Approximate values from a learned model for real and hypothetical materials.

When the (20-21) surface of Sr2Hf6N9 in P-31m is calculated with ML-r2SCAN+rVV10, the surface energy is 1.42 J m-2.
We ran ML-r2SCAN on a single Sn ↔ W site swap in α-SnWO4 (charge: 0) and found that its close anti-site pair energy is 3.26 eV.
When a K-on-Ba substitution in BaMg5P4 in P-3m1 is calculated with ML-HSE06 (remark: further charges may be stable), the (1+/0) defect level above the top of the valence band is 0.01 eV.
When In0.875Ga0.125As/InAs0.25P0.75 on In0.875Al0.125As(001) is calculated with ML-HSE06 with spin–orbit coupling (remark: this method failed a lab check), the CBO (InAs0.25P0.75 − In0.875Ga0.125As) is 0.35 eV.
We ran ML-r2SCAN with hybrid band edges on an amorphous Sr0.7Ho0.3O1.15/4H-SiC gate stack (remark: a learned potential made the glass; this method failed a lab check; 4f levels left out) and found that its conduction band discontinuity (barrier for electrons) is -0.56 eV.
We ran ML-HSE06 with spin–orbit coupling on the In0.6875Ga0.3125As0.5625P0.4375/In0.75Ga0.25As0.3125P0.6875 interface, (001) orientation, at the in-plane lattice constant of InP (remark: this method failed a lab check) and found that its VBO (In0.6875Ga0.3125As0.5625P0.4375 − In0.75Ga0.25As0.3125P0.6875) is 0.09 eV.
When 4H-SiC(000-1) covered by TiCu is calculated with ML-r2SCAN with HSE06 band edges (remark: this method failed a lab check), the n-type Schottky barrier height is 1.04 eV.
When a N-on-S substitution in CaLaGa3S7 in P21 is calculated with ML-HSE06 (remark: further charges may be stable), the (0/1-) defect level above the top of the valence band is 0.46 eV.
When Na5Zr5Ni2Pd2Au10 in R-3m is calculated with ML-r2SCAN, the formation enthalpy is -0.47 eV per atom.
When 81.7SiO2-10.1Sc2O3-4.7Al2O3-3.6Ta2O5 glass (mol%) is calculated with ML-HSE06 (remark: a learned potential made the glass), the estimated band gap (tail states included) is 5.56 eV.
We ran an ML model of the study of adsorption in HSE06 (starting from r2SCAN's structures) on the (21-30) surface of Hf5NbCuSn3Pt3 in P63/mcm and found that its DFT-HSE06 adsorption energy of atomic hydrogen is -1.09 eV.
We ran ML-r2SCAN on a neutral In-site vacancy in AgIn4Ga in I4/mcm (In-rich) and found that its E_f is 0.34 eV.